{"compound": "In0.5625Al0.0625Ga0.375As/Cd0.4375Mg0.5625S0.4375Se0.5625 on InP(001)", "method": "ML-HSE06 with spin–orbit coupling", "remark": "this method failed a lab check", "valence-band edge of the first layer above that of the second layer [eV]": 1.50}
{"compound": "orthorhombic Ag3AsS4(010) grown on polar orthorhombic ZrO2(110), lattice match 3", "method": "ML-r2SCAN+rVV10", "remark": "this method failed a lab check", "work of separation W_sep [J m⁻²]": 0.78}
{"compound": "Sc2NbN2", "space_group": "P42/nmc", "system": "(203) surface", "method": "ML-r2SCAN", "WF [eV]": 2.94}
{"compound": "LaYCu2Ga2", "space_group": "P-3m1", "system": "(10-12) surface", "method": "ML-r2SCAN", "WF [eV]": 3.36}
{"compound": "Ag2InYO4", "space_group": "P-3m1", "system": "(10-12) surface, from the bulk band edges", "method": "ML-HSE06", "ionization potential [eV]": 5.57}
{"compound": "perovskite O3ScV", "method": "ML-r2SCAN+U, with HSE06's ε∞", "static dielectric constant κ": 21.8}
{"compound": "AlC2Rh3S25Sc4V12", "space_group": "P1, triclinic", "method": "ML-r2SCAN", "shear elastic modulus [GPa]": 55}
{"compound": "amorphous Ga86Mo14 oxide", "method": "ML-r2SCAN", "remark": "a learned potential made the glass", "ε(0)": 11.5}